{"compound": "Hg1 Mg2 Se3", "space_group": "Cc, No. 9", "system": "Th_Hg defect", "method": "ML-hybrid DFT (HSE06)", "remark": "further charges may be stable", "(+1/0) thermodynamic transition level above the valence band edge [eV]": 2.0}
{"compound": "β-Al0.25In0.25Ga1.5O3/β-(Al0.375Ga0.625)2O3 (substrate: β-Al0.5Ga1.5O3(−201))", "method": "an ML model of a dielectric-dependent hybrid + spin-orbit coupling", "remark": "this method failed a lab check", "conduction-band offset (second layer minus the first layer) [eV]": 0.5}
{"compound": "MgInTiS4", "space_group": "Imma", "system": "interstitial Mg", "method": "ML-hybrid DFT (HSE06)", "remark": "further charges may be stable", "(+1/0) thermodynamic transition level above the valence band edge [eV]": 1.5}
{"compound": "In0.5625Ga0.4375As0.875P0.125/In0.125Ga0.875As0.125Sb0.875 (substrate: InP(001))", "method": "ML-HSE06 + spin-orbit coupling", "remark": "this method failed a lab check", "valence-band offset (first layer minus the second layer) [eV]": -0.8}
{"compound": "Br1 C1 Mg1 Sc1(0001) surface", "space_group": "P6_3mc, No. 186", "method": "ML-DFT (r2SCAN)", "surface energy per unit area [J/m2]": 0.5}
{"compound": "Cu2MgSiS4(010) on top of Bi2S2Se(101) [I4/mmm]", "method": "ML-r2SCAN+rVV10 with HSE06 band edges", "valence-band offset (film minus the substrate) [eV]": -0.1}
{"compound": "Pt2 Sr1 Zr2", "space_group": "I4/mmm, No. 139", "method": "ML-DFT (r2SCAN)", "modulus of rigidity [GPa]": 39}
{"compound": "PtCoO2/β-Ga2O3(001)", "method": "ML-DFT (r2SCAN)", "interface energy per unit area [J/m2]": 0.7}
{"compound": "bilayer TaNi2Se3", "method": "ML-r2SCAN+rVV10", "remark": "this method failed a lab check", "ideal work of separation [J/m2]": 0.34}
{"compound": "amorphous Ga0.6Al0.4O1.5 on Si", "method": "ML-r2SCAN with hybrid band edges", "remark": "a learned potential made the glass; this method failed a lab check", "conduction band offset (insulator minus the semiconductor) [eV]": 0.0}
{"compound": "HfW2O8 (hafnium tungstate)", "space_group": "P1, No. 1", "method": "ML-r2SCANh", "electronic contribution to the dielectric constant": 3.9}
{"compound": "Nb3Ga on GaN(0001)", "method": "ML-DFT (r2SCAN)", "interface energy per unit area [J/m2]": 0.6}
{"compound": "Ti3Al(0001) contact to trigonal La2O3(01-11)", "method": "ML-r2SCAN+rVV10 with HSE06 band edges", "remark": "this method failed a lab check", "barrier height ΦBn [eV]": 1.0}
{"compound": "Sb(0001) on VC(110) (rock salt structure)", "method": "ML-r2SCAN+rVV10", "remark": "this method failed a lab check", "work of separation W_sep [J/m2]": 1.7}
{"compound": "Nb4 Ti1 V3(12-38) surface", "space_group": "R-3m, No. 166", "method": "ML-DFT (PBEsol)", "electron work function [eV]": 3.9}
{"compound": "GaSiAsTe glass (atomic ratio Ga:Si:As:Te = 15:12:16:57)", "method": "ML-r2SCAN+D3", "remark": "a learned potential made the glass", "formation energy [eV per atom]": -0.1}
{"compound": "amorphous Mg92Zr8 oxide", "method": "ML-r2SCAN+rVV10", "remark": "a learned potential made the glass", "density [g/cm3]": 3.2}
{"compound": "Si–B–Sr–O glass (16.9 at.% Si, 15.4 at.% B, 5.3 at.% Sr and 62.3 at.% O)", "method": "ML-DFT (r2SCAN)", "remark": "a learned potential made the glass", "total dielectric constant (electronic + ionic)": 5.2}
{"compound": "TiC2O4·3H2O", "space_group": "Pcca, No. 54", "method": "ML-r2SCAN+rVV10", "predicted energy gap [eV]": 3.2}
{"compound": "Mg6 O8 Si1(100) surface", "space_group": "Fm-3m, No. 225", "method": "ML-DFT (r2SCAN)", "OH adsorption energy (r2SCAN) [eV]": 1.1}
{"compound": "ScPb on amorphous SiO2", "method": "ML-DFT (r2SCAN)", "remark": "a learned potential made the glass; this method failed a lab check", "effective gate work function φm,eff [eV]": 3.8}
{"compound": "olivine-type cobalt(III) phosphate", "system": "absolute temperature 300 K", "method": "ML-r2SCAN+U", "lattice thermal conductivity κl in the absence of isotopic disorder [W/(m·K)]": 7}
{"compound": "Ag(111) on V-terminated V3Si(001) (A15 structure)", "method": "ML-r2SCAN+rVV10", "remark": "this method failed a lab check", "work of separation W_sep [J/m2]": 2.6}
{"compound": "amorphous Li90Ta10 oxide", "method": "ML-r2SCAN with HSE06's shift", "remark": "a learned potential made the glass; this method failed a lab check", "predicted Tauc bandgap Eg [eV]": 5.1}
{"compound": "Gd1 O3 Sn1", "space_group": "Pnma, No. 62", "system": "vacancy-mediated Gd self-diffusion, ion charge: 3, path: the easiest", "method": "ML-r2SCAN+U on a learned potential's paths", "migration barrier Em [eV]": 3.0}
{"compound": "AlAs", "space_group": "P63mc", "system": "(10-13) surface", "method": "ML-r2SCAN+rVV10", "surface energy per unit area [J/m2]": 1.1}
{"compound": "In0.125Al0.4375Ga0.4375N/AlGaN (Al fraction 0.5625) (substrate: ZnO(10−10))", "method": "ML-HSE06 + spin-orbit coupling", "remark": "this method failed a lab check", "conduction-band offset (second layer minus the first layer) [eV]": 0.4}
{"compound": "GeSiTeSe glass (atomic ratio Ge:Si:Te:Se = 34:10:31:25)", "method": "ML-r2SCAN+D3", "remark": "a learned potential made the glass", "formation energy [eV per atom]": -0.1}
{"compound": "amorphous ZrO2 covered by InPt", "method": "ML-DFT (r2SCAN)", "remark": "a learned potential made the glass", "unrelaxed W_sep [J/m2]": 0.9}
{"compound": "ordered Ba0.75Sr0.25CeS3", "space_group": "Pnma, No. 62", "system": "Ce_Ba defect", "method": "ML-r2SCAN with HSE06 band edges", "remark": "further charges may be stable", "(+1/0) thermodynamic transition level above the valence band edge [eV]": 1.7}
{"compound": "Bi (bismuth)", "space_group": "R-3m, No. 166", "system": "lanthanum dissolved at low concentration", "method": "ML-r2SCAN+rVV10", "solution energy E_sol (elemental solute reference) [eV]": -1.3}
{"compound": "Na3Sn4Ta4", "space_group": "I-43m", "method": "ML-DFT (r2SCAN)", "bulk modulus K [GPa]": 70}